P4/mmm PdHg(101)/I-42m Cu₂CdSiTe₄(110) stack
functional: ML-r²SCAN+rVV10 with HSE06 band edges
remark: this method failed a lab check
n-type Schottky barrier: 0.6 eV

OSe₃Zr₂ [R-3m]
functional: ML-r²SCAN+U
modulus of rigidity: 23 GPa

Mg₃P₂Se₂Sn [Pmmm]
functional: ML-r²SCAN+rVV10
mh: 0.6 m0

(N2O)(TeO2F2)2 [P1], (11-2) surface
functional: ML-r²SCAN+rVV10
γ_surf: 0.2 J m-2

amorphous Si49Al48B3 oxynitride with 50% N
functional: ML-r²SCAN+rVV10
remark: a learned potential made the glass
formation energy per atom: -2.1 eV/atom

amorphous 65.8SiO₂–18.8La₂O₃–15.4Sc₂O₃ (mol%)
functional: ML-r²SCAN
remark: a learned potential made the glass
predicted band gap Eg including band-tail states: 4.5 eV

SbCuSe [Pmn21]
functional: ML-r²SCAN
incompressibility: 63 GPa

interface of MgS₀.₈₇₅Se₀.₁₂₅ with Si, pseudomorphic on Hg₀.₀₆₂₅Mg₀.₉₃₇₅S(110)
functional: ML-HSE06 + SOC
remark: this method failed a lab check
valence band lineup (MgS₀.₈₇₅Se₀.₁₂₅ measured from Si): -2.2 eV

amorphous SiO₂/HfO₂ with a dipole layer of Y oxide (10.9×10¹⁴ cations/cm²)
functional: ML-r²SCAN
remark: a learned potential made the glass; this method failed a lab check; the HfO2 is largely crystalline
threshold-voltage change (ΔVTH): -0.39 V

SrCuSi2 [P21/m]
functional: ML-r²SCAN
resistivity ρ at 300 K: 26 μΩ-cm

Ga₃Sc₂Zn₂ [Cmcm], (011) facet
functional: ML-r²SCAN
work function φ: 4.1 eV

amorphous 58.9TiO₂–30SiO₂–11.1La₂O₃ (mol%)
functional: ML-r²SCAN+rVV10
remark: a learned potential made the glass
E: 94 GPa

In₄La₃Zn₂ [C2/m]
functional: ML-r²SCAN
incompressibility: 58 GPa

In₂O₃Se₄Zn₄ [P4/m]
functional: ML-r²SCAN and r²SCAN+rVV10
static dielectric constant ε0: 12

a-Si₁₂Te₈₈
functional: ML-r²SCAN+D3
remark: a learned potential made the glass
formation energy per atom: 0.1 eV/atom

P63/mmc MoS2(0001) on P42/nmc ZrO2(100)
functional: ML-r²SCAN+rVV10 with HSE06 band edges
valence band lineup (MoS₂ measured from ZrO₂): 1.3 eV

Ce₁₄Ir₆Nb₁₅W [Cmmm]
functional: ML-r²SCAN
intraband plasma frequency: 2.3 eV

Fm-3m LiBr(100) on Fm-3m PbSe(110)
functional: ML-r²SCAN+rVV10 with HSE06 band edges
valence band lineup (LiBr measured from PbSe): -2.3 eV

RhRuV [P6₃/mmc]
functional: ML-r²SCAN
modulus of rigidity: 117 GPa

ordered Ge₀.₃₁₂₅Si₀.₆₈₇₅ [Cm], vanadium-for-Ge substitution, under the most favorable growth conditions for the defect
functional: ML-r²SCAN with HSE06 band edges
remark: further charges may be stable
defect formation energy at mid-gap: 2.5 eV

MnAuZn3 [Cmcm], (110) surface
functional: ML-r²SCAN
γ_surf: 1.1 J m-2

AlBIn₂Se₃Te₃ [C2/m]
functional: ML-r²SCAN+rVV10
effective mass of electrons: 0.4 m0

AsCO₆Sr₂ [C2/m]
functional: ML-HSE
static dielectric constant ε0: 14

amorphous Ge57As16Si3S24
functional: ML-r²SCAN+rVV10
remark: a learned potential made the glass
E: 56 GPa

Si3Te5S [P21/c], S on Si's site
functional: ML-HSE
remark: further charges may be stable
E(0/+1) - E_VBM: 0.4 eV

NbFeTe₃ bilayer
functional: ML-r²SCAN+rVV10
remark: this method failed a lab check
work of adhesion: 0.34 J m-2

LiO₂RbSb₂Sr₄ [I4/mmm], (100) facet
functional: ML-r²SCAN+rVV10
γ_surf: 0.8 J m-2

Fe₄Ge₂PW [I4/mcm]
functional: ML-r²SCAN
modulus of rigidity: 65 GPa

Pd(100) contact to SnSe₂ monolayer
functional: ML-r²SCAN+rVV10 with HSE06 band edges
remark: this method failed a lab check
n-type Schottky barrier: 0.1 eV

C₃Ca₂Ti₅ [R-3m]
functional: ML-r²SCAN
resistivity ρ at 300 K: 32 μΩ-cm

Re(0001) contact to antimonene monolayer
functional: ML-r²SCAN+rVV10
rigid work of separation: 1.6 J m-2

As₃GeKSi₂ [Pnma], (101) facet
functional: ML-r²SCAN+rVV10
ionization potential: 4.0 eV